Neural-network predictions for real and hypothetical materials (not simulated directly)

[ML-r2SCAN] ordered Cs1.5Rb0.5CrO4 (space group P-3m1): predicted Eg = 3.50 eV
[ML-r2SCAN] B1 Ca1 Ir2 Rh1 (space group P4/mmm): predicted Eg = 0.00 eV
[ML-r2SCAN] Na1 O2 Sm1 (space group I4_1/amd) (remark: 4f levels left out): predicted Eg = 4.39 eV
[ML-r2SCAN] Y2PdCd6 (space group I4/mmm): predicted Eg = 0.00 eV